Estimates for ideal, clean interfaces

Task: estimate the surrogate r²SCAN+rVV10 result for rhodium(111) deposited on lanthanum gallate (010) (remark: this method failed a lab check: a work of adhesion's change between two substrates).
Answer: work of separation (WoS) 2.1 J/m2

Q: What does surrogate r²SCAN+rVV10 give for P3121 BeF2(10-10) on Pmc21 AlGaN2(010) [wurtzite (10-10)]?
A: The work of interfacial separation is 1.76 J/m2.

Task: estimate the surrogate r²SCAN+rVV10 result for tin(100) deposited on iridium oxide (100) (remark: this method has passed no lab check, and failed one on pairs that react).
Answer: work of separation (WoS) 2.29 J/m2

Q: What does surrogate r²SCAN+rVV10 give for orthorhombic hafnium disilicide (001) with a trigonal Sb2Te(0001) overlayer?
A: The work of interfacial separation is 0.79 J/m2.

Task: estimate the surrogate r²SCAN+rVV10 result for hexagonal palladium silicide (10-10) with a tetragonal dicobalt boride (110) overlayer.
Answer: work of interfacial separation 4.2 J/m2

Task: estimate the surrogate r²SCAN+rVV10 result for tetragonal titanium diantimonide (112) with a hexagonal palladium silicide (11-21) overlayer.
Answer: work of interfacial separation 2.03 J/m2

Q: What does surrogate r²SCAN+rVV10 give for P6/mmm ScB2(11-20) on Fm-3m Co2FeAl(111)?
A: The work of interfacial separation is 4.12 J/m2.

Task: estimate the surrogate r²SCAN+rVV10 result for tetragonal barium ditelluride (100) with a hexagonal LaCu2(0001) overlayer (remark: this method failed a lab check: work of separation).
Answer: work of interfacial separation 1.96 J/m2

Q: What does surrogate r²SCAN+rVV10 give for C-type lutetium oxide (110) with a CsCl-type NdZn(110) overlayer (remark: this method failed a lab check: work of separation)?
A: The work of interfacial separation is 1.64 J/m2.

Q: What does surrogate r²SCAN+rVV10 give for monoclinic zirconium trisulfide (001) with a tetragonal HgCdTe2(100) [zincblende (110)] overlayer?
A: The work of interfacial separation is 0.21 J/m2.

Q: What does surrogate r²SCAN+rVV10 give for orthorhombic Rb2PtS2(013) with a bcc vanadium(110) overlayer (remark: this method failed a lab check: work of separation)?
A: The work of interfacial separation is 2.04 J/m2.

Task: estimate the surrogate r²SCAN+rVV10 result for rhombohedral germanium telluride (11-20) with a rhombohedral KLaO2(10-14) overlayer.
Answer: work of interfacial separation 0.48 J/m2